At the ML-r2SCAN meta-GGA level, Y2Al4O9 in Pbam shows an electron polaron binding energy E_p of 191 meV.
At the ML-r2SCAN+rVV10 and r2SCAN level, KRbSiSe3 in Cmc21 shows an electron polaron binding energy E_p of 59 meV.
According to ML-r2SCAN meta-GGA, YNbO4 in C2/m has an electron polaron binding energy E_p of 245 meV.
At the ML-r2SCAN meta-GGA level, Cs3KTi2O6 in P3m1 shows an electron polaron binding energy E_p of 244 meV.
At the ML-r2SCAN meta-GGA level, BaNbSbO6 in P-31c shows an electron polaron binding energy E_p of 211 meV.
At the ML-r2SCAN meta-GGA level, YAc3S6 in P21/m shows an electron polaron binding energy E_p of 69 meV.
According to ML-r2SCAN meta-GGA, LaNd3S6 in P21/m has an electron polaron binding energy E_p of 60 meV.
At the ML-r2SCAN+rVV10 and r2SCAN level, Sr3Te2S in P-3m1 shows an electron polaron binding energy E_p of 39 meV.
According to ML-r2SCAN meta-GGA, NaTlSrF6 in P-31c has an electron polaron binding energy E_p of 219 meV.
At the ML-r2SCAN meta-GGA level, KHfIO6 in P312 shows an electron polaron binding energy E_p of 168 meV.
According to ML-r2SCAN meta-GGA, BaTl2Se4 in P63 has an electron polaron binding energy E_p of 18 meV.
At the ML-r2SCAN meta-GGA level, YMo2SbSe9 in C2/c shows an electron polaron binding energy E_p of 23 meV.